Machine-learning estimates, not calculations

α-Al₂O₃, Mo_Al–Y_Al
functional: estimated HSE06 hybrid DFT
pairing energy for Mo_Al³⁺ + Y_Al⁰ -> (Mo_Al-Y_Al)³⁺ (positive means attraction): 0.21 eV

SiC in P63mc, vanadium migration by the interstitial mechanism, 4H, charge -1
functional: estimated r2SCAN meta-GGA
migration barrier: 2.73 eV